Q: What does ML-HSE06 give for orthorhombic CuSi₂O₅ in Pbam?
A: The predicted bandgap is 4.26 eV.

Task: estimate the ML-HSE06 result for monoclinic CdAg₂SiS₄ in P2₁/c.
Answer: predicted bandgap 2.42 eV

Task: estimate the ML-HSE06 result for Na3TaO4 in I-43m.
Answer: predicted bandgap 6.22 eV

Task: estimate the ML-HSE06 result for Cs2Mn3CuF12 in Pnma.
Answer: predicted bandgap 1.84 eV